Estimates for ideal, clean interfaces

With ML-predicted r2SCAN+rVV10, we obtain for TaC(100) (Fm-3m) on K2PdCl4(001) (P4/mmm) (remark: this method failed a lab check: work of separation) a work of separation of 0.3 J/m².

With ML-predicted r2SCAN+rVV10, we obtain for Fd-3m YIr2(110) on R-3m RbLaS2(10-14) (remark: this method failed a lab check: work of separation) a work of separation of 1.6 J/m².

With ML-predicted r2SCAN+rVV10, we obtain for F-43m AlP(111)A on F-43m GaAs(111)A a work of separation of 1.65 J/m².

Calculations on P63/mmc Ti3Al(10-10) on I-4 InPS4(100) with ML-predicted r2SCAN+rVV10 (remark: this method failed a lab check: work of separation) yield a work of separation of 2.71 J/m².

With ML-predicted r2SCAN+rVV10, we obtain for AlB2(10-11) (P6/mmm) on Ta2Ni(110) (I4/mcm) a work of separation of 4.77 J/m².

Calculations on MgSiAs2(110) (I-42d) on CaMg2N2(10-11) (P-3m1) with ML-predicted r2SCAN+rVV10 yield a work of separation of 0.89 J/m².

Calculations on LaRh2(100) (Fd-3m) on Hf5Si3(10-10) (P63/mcm) with ML-predicted r2SCAN+rVV10 yield a work of separation of 3.94 J/m².

With ML-predicted r2SCAN+rVV10, we obtain for WC(11-20) (P-6m2) on SiO2(01-11) (P3221) (remark: this method failed a lab check: work of separation) a work of separation of 1.95 J/m².

Calculations on CuAl2(211) (I4/mcm) on MgBr2(0001) (P-3m1) with ML-predicted r2SCAN+rVV10 (remark: this method failed a lab check: work of separation) yield a work of separation of 0.26 J/m².

With ML-predicted r2SCAN+rVV10, we obtain for Mo3Te4(10-11) (R-3) on Ir(100) (Fm-3m) a work of separation of 2.19 J/m².

Calculations on TiB2(10-12) (P6/mmm) on CuTe(001) (Pmmn) with ML-predicted r2SCAN+rVV10 yield a work of separation of 1.61 J/m².

Calculations on AlGaAs2(100) (P-4m2) [zincblende (110)] on BiOCl(001) (P4/nmm) with ML-predicted r2SCAN+rVV10 yield a work of separation of 0.34 J/m².

Calculations on Al3Sc(111) in contact with PbWO4(001) with ML-predicted r2SCAN+rVV10 (remark: this method failed a lab check: a work of adhesion's change between two substrates) yield a work of separation of 1.09 J/m².

Calculations on Pd3Te2(010) (Cmcm) on TiSb2(112) (I4/mcm) with ML-predicted r2SCAN+rVV10 yield a work of separation of 1.68 J/m².

With ML-predicted r2SCAN+rVV10, we obtain for LaZn5(11-21) (P6/mmm) on NiTiO3(10-11) (R-3) (remark: this method failed a lab check: work of separation) a work of separation of 1.49 J/m².

Calculations on P-3m1 BaMg2Bi2(0001) on I-42d MgGeAs2(110) with ML-predicted r2SCAN+rVV10 yield a work of separation of 0.72 J/m².

Calculations on Cmcm BaPd(010) on P6/mmm ZrB2(11-20) with ML-predicted r2SCAN+rVV10 yield a work of separation of 1.78 J/m².

With ML-predicted r2SCAN+rVV10, we obtain for Pm-3m ScPt(110) on Immm K2PtS2(001) (remark: this method failed a lab check: work of separation) a work of separation of 0.36 J/m².

Calculations on NbB(111) (Cmcm) on Ba2SnO4(001) (I4/mmm) with ML-predicted r2SCAN+rVV10 (remark: this method failed a lab check: work of separation) yield a work of separation of 0.99 J/m².

Calculations on AlSb(100) (F-43m) on CsBr(100) (Pm-3m) with ML-predicted r2SCAN+rVV10 yield a work of separation of 0.93 J/m².

Calculations on Co(0001) on Ru-ended RuSi(111) (caesium chloride structure) with ML-predicted r2SCAN+rVV10 (remark: this method has passed no lab check, and failed one on pairs that react) yield a work of separation of 3.61 J/m².

With ML-predicted r2SCAN+rVV10, we obtain for Pt3Si(110) (C2/m) on Dy(0001) (P63/mmc) a work of separation of 4.31 J/m².

With ML-predicted r2SCAN+rVV10, we obtain for I41/amd Sn(110) on I41md NbP(101) a work of separation of 1.94 J/m².

Calculations on Au(100) (Fm-3m) on B13C2(0001) (R-3m) with ML-predicted r2SCAN+rVV10 yield a work of separation of 2.76 J/m².

With ML-predicted r2SCAN+rVV10, we obtain for RbYS2(0001) (R-3m) on GaGeTe(0001) (R-3m) a work of separation of 0.2 J/m².

With ML-predicted r2SCAN+rVV10, we obtain for Tc(0001) (P63/mmc) on LaBO3(100) (Pnma) (remark: this method failed a lab check: work of separation) a work of separation of 1.45 J/m².

Calculations on HfN(100) (Fm-3m) on Ti2AlN(10-10) (P63/mmc) with ML-predicted r2SCAN+rVV10 yield a work of separation of 1.39 J/m².

Calculations on ZrH2(112) (I4/mmm) on IrGe4(10-11) (P3121) with ML-predicted r2SCAN+rVV10 yield a work of separation of 1.87 J/m².

Calculations on Nb5B6(010) (Cmmm) on Zr2Si(101) (I4/mcm) with ML-predicted r2SCAN+rVV10 yield a work of separation of 4.11 J/m².

Calculations on P6/mmm YSi2(10-10) on Fd-3m PrPt2(111) with ML-predicted r2SCAN+rVV10 yield a work of separation of 3.1 J/m².

Calculations on Co2MnGa(111) (Fm-3m) on BaSe(100) (Fm-3m) with ML-predicted r2SCAN+rVV10 (remark: this method failed a lab check: work of separation) yield a work of separation of 1.26 J/m².

Calculations on Sb(0001) (R-3m) on HfB12(100) (Fm-3m) with ML-predicted r2SCAN+rVV10 yield a work of separation of 1.02 J/m².